Task: estimate the ML-r²SCAN+U+rVV10 result for the (01-11) surface of Zn3TiS2F6 in P-3m1.
Answer: ionization potential 7.20 eV

Task: estimate the ML-DFT (r2SCAN) result for LaGd2Si2 in P4/nmm, No. 129.
Answer: resistivity at 300 K 95 μΩ cm

Task: estimate the ML-r²SCAN+rVV10 result for a-Al0.75La0.2Lu0.05O0.6N0.6 (remark: a learned potential made the glass).
Answer: density 4.38 g/cm³

Q: What does an ML model of the study of adsorption in HSE06 (starting from r²SCAN+rVV10's structures) give for a (001)-oriented surface of Pd2AgZn5 in I4/mmm, No. 139?
A: The adsorption energy of O by HSE06 is 0.68 eV.

Q: What does ML-DFT (r2SCAN) give for LiPd6Si4 in P-6m2, No. 187?
A: The resistivity at 300 K is 36.9 μΩ cm.

Task: estimate the ML-DFT (r2SCAN) result for a (11-20)-oriented surface of Sc2Ru3Sn in P-3m1, No. 164.
Answer: work function 4.14 eV

Q: What does ML-r²SCAN with HSE06 band edges give for ScB2 on an AlN(000-1) substrate (remark: this method failed a lab check)?
A: The electron barrier is 0.42 eV.

Task: estimate the ML-r²SCAN+rVV10 result for a-H47P41Ta12 (2.251 g/cc) (remark: a learned potential made the glass).
Answer: formation energy -0.06 eV/atom

Task: estimate the ML-DFT (r2SCAN) result for BaBePH in P3m1, No. 156.
Answer: hole mass 0.74 m_e

Q: What does an ML model of a dielectric-dependent hybrid+SOC give for the β-Al0.5Ga1.5O3–β-Al0.75In0.5Ga0.75O3 heterointerface, pseudomorphic on β-Al0.5Ga1.5O3(−201) (remark: this method failed a lab check)?
A: The hole barrier from the first layer into the second is -0.37 eV.

Task: estimate the ML-DFT (r2SCAN) result for a single phosphorus impurity atom in Pd.
Answer: heat of solution from its element -0.94 eV

Q: What does ML-r²SCAN+rVV10 give for the orthorhombic CaCl2(110)/β-Ta2N(10-10) interface (remark: this method failed a lab check)?
A: The work of separation is 1.10 J/m².

Task: estimate the ML-r²SCAN+rVV10 result for K2CdZr3S8 in P1, No. 1.
Answer: mean electron effective mass 1.14 electron masses

Task: estimate the ML-hybrid DFT (HSE06) result for Mg2Be2Zn2InSi2O12 in P1, No. 1.
Answer: electronic permittivity 3.14

Q: What does ML-r²SCAN+rVV10 give for Sc2S3 in Cm, No. 8 (remark: without LO-TO splitting)?
A: The highest zone-center phonon frequency is 365 cm⁻¹.

Task: estimate the ML-hybrid DFT (HSE06) result for MgInTiCl6 in Cc, No. 9.
Answer: predicted band gap 2.57 eV

Task: estimate the ML-r²SCAN+rVV10 result for Hf6Ni2Se11 in Pc, No. 7.
Answer: plasma frequency 0.92 eV

Task: estimate the ML-r²SCAN+rVV10 result for amorphous Hf16Te76S8 (remark: a learned potential made the glass).
Answer: formation energy -0.25 eV/atom

Task: estimate the ML-r²SCAN+rVV10 result for R3m InSe(0001) on Fd-3m Si(100) (remark: this method failed a lab check).
Answer: work of separation 0.67 J/m²

Q: What does ML-DFT (r2SCAN) give for Nb3Mo2Pt in P4/mmm?
A: The shear modulus is 67 GPa.

Task: estimate the ML-GW (G0W0@r²SCAN) result for MnSbF9 in P63mc, No. 186.
Answer: predicted band gap 6.67 eV

Q: What does ML-DFT (r2SCAN) give for a-Si0.48Sr0.29Ta0.23O1.64N0.12 (remark: a learned potential made the glass)?
A: The predicted gap with tail states is 3.56 eV.

Task: estimate the ML-r²SCAN+rVV10 result for a (101)-oriented surface of K3TaTe4 in Pnma, No. 62 (from the bulk band edges).
Answer: ionization potential 4.51 eV

Task: estimate the ML-r²SCAN+rVV10 with HSE06 band edges result for NiAl(110) in contact with Nb2O5(110) (B-type pentoxide structure).
Answer: electron barrier 0.69 eV